Surrogate-model predictions

{"compound": "film of W(110) on SrVO3(110)", "method": "ML-predicted r2SCAN+rVV10", "remark": "this method has passed no lab check, and failed one on pairs that react", "work of separation W_sep [J m⁻²]": 2.29}